Surrogate-model predictions for materials that may not exist (not calculations).

We ran ML-DFT-HSE06 on N on As's site in Ca6SbAs3 (Cmc21) (remark: further charges may be stable) and found that its transition level above valence band (+1/0) is 0.10 eV.
When Ga on Bi's site in CeBi2In3Se6 (Pbcn) is calculated with ML-r2SCAN+rVV10 with HSE06 band edges (remark: further charges may be stable), the transition level above valence band (+1/0) is 0.23 eV.
We ran ML-r2SCAN with HSE06 band edges on interstitial nitrogen in NdGe2S2N5 (P-4) (remark: further charges may be stable; 4f levels left out) and found that its transition level above valence band (+1/0) is 1.29 eV.
When Si on Al's site in In7AlAs8 (F-43m) is calculated with ML-DFT-HSE06 (remark: further charges may be stable), the transition level above valence band (+1/0) is 0.70 eV.
We ran ML-r2SCAN with HSE06 band edges on Nb on Ti's site in SrTiSiO5 (C2/c) (remark: further charges may be stable) and found that its transition level above valence band (+1/0) is 3.74 eV.
We ran ML-DFT-HSE06 on N on O's site in DySb2O4I (P4/mmm) (remark: further charges may be stable; 4f levels left out) and found that its transition level above valence band (+1/0) is 0.02 eV.
When a nitrogen vacancy in Sc8Ta3N13 (R3) is calculated with ML-DD-RSH-CAM (remark: further charges may be stable), the transition level above valence band (+1/0) is 1.91 eV.
We ran ML-r2SCAN with HSE06 band edges on carbon replacing oxygen in LiNb3O8 (Cmcm) (remark: further charges may be stable) and found that its transition level above valence band (+1/0) is 3.12 eV.
When iron replacing zinc in Zn3BeSe4 (I-42m) is calculated with ML-r2SCAN with HSE06 band edges (remark: further charges may be stable), the transition level above valence band (+1/0) is 0.60 eV.
We ran ML-DFT-HSE06 on nickel replacing tin in Ca2PtSnO6 (P2_1/c) (remark: further charges may be stable) and found that its transition level above valence band (+1/0) is 0.05 eV.
We ran ML-DFT-HSE06 on S on In's site in ZnIn4P4S (Pccn) (remark: further charges may be stable) and found that its transition level above valence band (+1/0) is 0.68 eV.
When Mg on Cu's site in KCu2NbSe4 (Ama2) is calculated with ML-DD-RSH-CAM (remark: further charges may be stable), the transition level above valence band (+1/0) is 1.87 eV.
When carbon replacing oxygen in ZnGaON (Pca2_1) is calculated with ML-r2SCAN with HSE06 band edges (remark: further charges may be stable), the transition level above valence band (+1/0) is 0.92 eV.
We ran ML-DFT-HSE06 on chlorine replacing selenium in RhSbSe (P2_13) (remark: further charges may be stable) and found that its transition level above valence band (+1/0) is 1.12 eV.
We ran ML-r2SCAN with HSE06 band edges on chlorine replacing oxygen in ordered inverse spinel Zn2TiO4 (remark: further charges may be stable) and found that its transition level above valence band (+1/0) is 3.59 eV.
When oxygen replacing nitrogen in chalcopyrite CaGeN2 is calculated with ML-r2SCAN with HSE06 band edges (remark: further charges may be stable), the transition level above valence band (+1/0) is 2.91 eV.